Q: What does ML-r2SCAN meta-GGA give for RuMnSrCsN6 (F-43m, No. 216)?
A: The energetic preference for ferromagnetism over the lowest-lying alternative ordering is -20 meV per magnetic atom.

Q: What does ML-r2SCAN meta-GGA give for PdGd4O7 (P-1, No. 2)?
A: The energetic preference for ferromagnetism over the lowest-lying alternative ordering is -4 meV per magnetic atom.

Task: estimate the ML-r2SCAN meta-GGA result for Y3IrCu (Pnnm).
Answer: energetic preference for ferromagnetism over the lowest-lying alternative ordering 2 meV per magnetic atom

Q: What does ML-DFT (PBEsol) give for Th2FeO4 (I4/mmm, No. 139)?
A: The energetic preference for ferromagnetism over the lowest-lying alternative ordering is -16 meV per magnetic atom.

Q: What does ML-r2SCAN meta-GGA give for TiMnCu4 (F-43m)?
A: The energetic preference for ferromagnetism over the lowest-lying alternative ordering is 13 meV per magnetic atom.

Task: estimate the ML-r2SCAN+U result for ZrFeBiO5 (Pbam, No. 55).
Answer: energetic preference for ferromagnetism over the lowest-lying alternative ordering -75 meV per magnetic atom

Task: estimate the ML-r2SCAN meta-GGA result for Ni9Eu6Ce2K5O28 (P3m1, No. 156).
Answer: energetic preference for ferromagnetism over the lowest-lying alternative ordering -3 meV per magnetic atom

Task: estimate the ML-r2SCAN+U+rVV10 result for Bi3Fe10TeBr16 (P21/c, No. 14).
Answer: energetic preference for ferromagnetism over the lowest-lying alternative ordering -29 meV per magnetic atom

Task: estimate the ML-r2SCAN meta-GGA result for MnLiBr3 (C2/m, No. 12).
Answer: energetic preference for ferromagnetism over the lowest-lying alternative ordering -5 meV per magnetic atom

Task: estimate the ML-r2SCAN+U result for Fe5IBr6Cl6 (P-1, No. 2).
Answer: energetic preference for ferromagnetism over the lowest-lying alternative ordering -45 meV per magnetic atom

Q: What does ML-r2SCAN+U give for Mn3As4O14 (P21/c, No. 14)?
A: The energetic preference for ferromagnetism over the lowest-lying alternative ordering is -4 meV per magnetic atom.

Q: What does ML-r2SCAN meta-GGA give for AuIr3 (Pmm2, No. 25)?
A: The energetic preference for ferromagnetism over the lowest-lying alternative ordering is 0 meV per magnetic atom.

Q: What does ML-r2SCAN meta-GGA give for Hf2Mn2YLi3N6 (P3m1, No. 156)?
A: The energetic preference for ferromagnetism over the lowest-lying alternative ordering is -310 meV per magnetic atom.

Q: What does ML-r2SCAN meta-GGA give for Zr8Hf7FeO32 (I-42m, No. 121)?
A: The energetic preference for ferromagnetism over the lowest-lying alternative ordering is 0 meV per magnetic atom.

Task: estimate the ML-r2SCAN meta-GGA result for TiMoSi4 (P4/mmm).
Answer: energetic preference for ferromagnetism over the lowest-lying alternative ordering -1 meV per magnetic atom

Task: estimate the ML-r2SCAN+rVV10 result for V2ZrS4 (C2/m, No. 12).
Answer: energetic preference for ferromagnetism over the lowest-lying alternative ordering -143 meV per magnetic atom

Task: estimate the ML-r2SCAN+U result for Mn8TiTb2O17 (P-1, No. 2) (remark: 4f moments left out).
Answer: energetic preference for ferromagnetism over the lowest-lying alternative ordering -11 meV per magnetic atom

Task: estimate the ML-r2SCAN+U result for MnNb4O12 (Pmm2).
Answer: energetic preference for ferromagnetism over the lowest-lying alternative ordering -2 meV per magnetic atom

Q: What does ML-r2SCAN+rVV10 give for MoRuGe26P26 (F-43m, No. 216)?
A: The energetic preference for ferromagnetism over the lowest-lying alternative ordering is 0 meV per magnetic atom.

Task: estimate the ML-r2SCAN meta-GGA result for Mn3Sb (Fm-3m, No. 225).
Answer: energetic preference for ferromagnetism over the lowest-lying alternative ordering -101 meV per magnetic atom

Task: estimate the ML-r2SCAN meta-GGA result for Pd2AuMn (P4/mmm, No. 123).
Answer: energetic preference for ferromagnetism over the lowest-lying alternative ordering 19 meV per magnetic atom

Task: estimate the ML-r2SCAN meta-GGA result for Ho2Mn2Fe2Si2HN (C2/m) (remark: 4f moments left out).
Answer: energetic preference for ferromagnetism over the lowest-lying alternative ordering -92 meV per magnetic atom

Q: What does ML-r2SCAN+U give for W6Co7NiK3Na9O32 (P1, No. 1)?
A: The energetic preference for ferromagnetism over the lowest-lying alternative ordering is -11 meV per magnetic atom.

Task: estimate the ML-r2SCAN+U result for Fe4P7Ti24 (P-1, No. 2).
Answer: energetic preference for ferromagnetism over the lowest-lying alternative ordering -4 meV per magnetic atom

Task: estimate the ML-r2SCAN+U result for Cr2Sc4P3S21 (Pnma, No. 62).
Answer: energetic preference for ferromagnetism over the lowest-lying alternative ordering -3 meV per magnetic atom

Q: What does ML-r2SCAN meta-GGA give for Ir2LaO6 (C2/m, No. 12)?
A: The energetic preference for ferromagnetism over the lowest-lying alternative ordering is -12 meV per magnetic atom.

Task: estimate the ML-r2SCAN meta-GGA result for Ti8Cr8Ag7LiSe32 (Fmm2, No. 42).
Answer: energetic preference for ferromagnetism over the lowest-lying alternative ordering 0 meV per magnetic atom

Q: What does ML-r2SCAN+U give for Lu2MnO4 (Imma, No. 74)?
A: The energetic preference for ferromagnetism over the lowest-lying alternative ordering is -23 meV per magnetic atom.

Task: estimate the ML-r2SCAN meta-GGA result for V8Li23O32 (Cm, No. 8).
Answer: energetic preference for ferromagnetism over the lowest-lying alternative ordering 1 meV per magnetic atom

Q: What does ML-HSE06 hybrid DFT give for CeMn8Y7S8O48 (P21/c, No. 14)?
A: The energetic preference for ferromagnetism over the lowest-lying alternative ordering is -5 meV per magnetic atom.

Task: estimate the ML-r2SCAN meta-GGA result for MnSrGeO5 (Cmce, No. 64).
Answer: energetic preference for ferromagnetism over the lowest-lying alternative ordering -21 meV per magnetic atom

Q: What does ML-r2SCAN meta-GGA give for HfV7Bi9MnCu18O36 (P3m1, No. 156)?
A: The energetic preference for ferromagnetism over the lowest-lying alternative ordering is -1 meV per magnetic atom.